ML estimates (not calculations):

Formula & Symmetry & Functional & Cell volume per atom [Å³/atom] \\
\hline
CaHf$_{2}$Rh$_{9}$ & P4/mmm & ML-r²SCAN & 15.3 \\